# Learned estimates of DFT results for real and hypothetical materials

K2Rb8Na7F13 [P4/mmm]
functional: ML-r2SCAN meta-GGA
interband imaginary permittivity ε″ at 1.5 eV: 0.20

Ba4Tb3Cu2O9 [Pm]
functional: ML-r2SCAN+rVV10
remark: 4f moments left out
FM stabilisation energy against the most favourable competing order: -7 meV per magnetic atom